A fitted model's guesses for real and hypothetical materials (not first-principles results).

an ML model of a dielectric-dependent hybrid + spin-orbit coupling gives a KNbO₃/Na₀.₅Ag₀.₅TaO₃ heterostructure grown on SrTiO₃(001) (remark: this method failed a lab check) a valence band discontinuity ΔEv (positive if higher in KNbO₃) of -0.51 eV.
an ML model of a dielectric-dependent hybrid + spin-orbit coupling predicts that β-Al0.5In0.25Ga1.25O3/β-Al0.75Ga1.25O3 on β-Al1.5In0.25Ga0.25O3(001) (remark: this method failed a lab check) has a valence band discontinuity ΔEv (positive if higher in β-Al₀.₅In₀.₂₅Ga₁.₂₅O₃) of 0.16 eV.
an ML model of a dielectric-dependent hybrid + spin-orbit coupling gives a β-Al₀.₅In₀.₂₅Ga₁.₂₅O₃/β-AlIn₀.₅Ga₀.₅O₃ heterostructure grown on β-Al₀.₂₅In₀.₅Ga₁.₂₅O₃(2̄01) (remark: this method failed a lab check) a valence band discontinuity ΔEv (positive if higher in β-Al₀.₅In₀.₂₅Ga₁.₂₅O₃) of 0.05 eV.
an ML model of a dielectric-dependent hybrid + spin-orbit coupling predicts that SrZrO3/Ba0.5Sr0.5ZrO3 on LaInO3(001) (remark: this method failed a lab check) has a valence band discontinuity ΔEv (positive if higher in SrZrO₃) of -0.06 eV.